Machine-learning estimates, not calculations

ZnTe(110)/Cu2SiS3(010)
functional: ML-r²SCAN+rVV10
work per unit area to separate the interface into two free surfaces: 0.2 J/m^2

MnPS3(001)/GaGeTe(0001)
functional: ML-r²SCAN+rVV10
work per unit area to separate the interface into two free surfaces: 0.2 J/m^2

Ce(001)/RhSi(001) interface
functional: ML-r²SCAN+rVV10
remark: this method has passed no lab check, and failed one on pairs that react
reversible work per unit area to separate the interface into two free surfaces: 3.1 J/m^2

Na(110)/Ti3AlC(110)
functional: ML-r²SCAN+rVV10
work per unit area to separate the interface into two free surfaces: 1.3 J/m^2

Lu(10-10)/BaAg2(011)
functional: ML-r²SCAN+rVV10
work per unit area to separate the interface into two free surfaces: 1.6 J/m^2

Ca(001)/Zr-terminated SrZrO3(101) interface
functional: ML-r²SCAN+rVV10
remark: this method failed a lab check: a work of adhesion's change between two substrates
reversible work per unit area to separate the interface into two free surfaces: 1.1 J/m^2

tetragonal HfO2(001)/SrCO3(101)
functional: ML-r²SCAN+rVV10
work per unit area to separate the interface into two free surfaces: 0.9 J/m^2

Ir2Si(001)/Cd(0001)
functional: ML-r²SCAN+rVV10
work per unit area to separate the interface into two free surfaces: 2.3 J/m^2

R-3m Bi4Se3(0001) on F-43m AlP(111)B
functional: ML-r²SCAN+rVV10
remark: this method failed a lab check: work of separation
work per unit area to separate the interface into two free surfaces: 0.9 J/m^2

AgAuF4(112)/InSe(0001) [P-6m2]
functional: ML-r²SCAN+rVV10
work per unit area to separate the interface into two free surfaces: 0.3 J/m^2

fcc Co(100)/Ti3InN(111)
functional: ML-r²SCAN+rVV10
work per unit area to separate the interface into two free surfaces: 4.7 J/m^2

Mg(0001)/Al-terminated V2AlC(0001) interface
functional: ML-r²SCAN+rVV10
remark: this method has passed no lab check, and failed one on pairs that react
reversible work per unit area to separate the interface into two free surfaces: 1.7 J/m^2

RbCl(100)/ZnSe2(100)
functional: ML-r²SCAN+rVV10
work per unit area to separate the interface into two free surfaces: 0.3 J/m^2

Zr3Ge(100)/AlInP2(001) [zincblende (100)]
functional: ML-r²SCAN+rVV10
remark: this method failed a lab check: work of separation
work per unit area to separate the interface into two free surfaces: 2.7 J/m^2

TlInSe2(110)/AgGaS2(110)
functional: ML-r²SCAN+rVV10
work per unit area to separate the interface into two free surfaces: 0.9 J/m^2

CoSi2(111)/NdB6(111)
functional: ML-r²SCAN+rVV10
work per unit area to separate the interface into two free surfaces: 2 J/m^2